crystal & symmetry & functional & strongest infrared line [cm-1] \\
\hline
Rb3FePb3S7 & No. 12 & ML-r²SCAN+rVV10 and r²SCAN & 185 \\
CdSrCa2Sb2O & No. 107 & ML-r²SCAN+rVV10 and r²SCAN & 287 \\
CdSr3O4 & No. 156 & ML-DFT (r2SCAN) & 232 \\
GdTlIn10As6S8 & P4mm & ML-r²SCAN+rVV10 and PBEsol & 244 \\
In2CTe & C2/c & ML-DFT (r2SCAN) & 722 \\
Rb3AuTe2 & No. 72 & ML-DFT (r2SCAN) & 112 \\
Na4Mg9Zr4O19 & No. 2 & ML-DFT (r2SCAN) & 365 \\
CaBi2Te4 & Cm & ML-DFT (r2SCAN) & 94 \\
Sr5CaRu3H18 & No. 156 & ML-DFT (r2SCAN) & 1527 \\
perovskite NaMgH3 & - & ML-r²SCAN+rVV10 and r²SCAN & 699 \\
RbNa2BO3 & No. 59 & ML-DFT (r2SCAN) & 1209 \\
Cu2Ga2O5 & No. 36 & ML-DFT (r2SCAN) & 511 \\
Sr5Mo2N7 & No. 2 & ML-DFT (r2SCAN) & 774 \\
Mg2Mo3O8 & P-1 & ML-r²SCAN+U and HSE06 & 474 \\
Au2GaBS4 & No. 2 & ML-DFT (r2SCAN) & 593 \\
Y5O6(BO3) & No. 111 & ML-DFT (r2SCAN) & 986 \\